Estimates, from a fitted model

For BaMnH9: ML-estimated highest zone-centre phonon frequency ≈ 2015 cm-1
For Pr2SiO5: ML-estimated compression modulus ≈ 103 GPa
For As5BaCe3Cu2: ML-estimated Debye temperature ≈ 276 kelvins
For GaN0.9999C0.0001: ML-estimated fundamental band gap ≈ 3.53 eV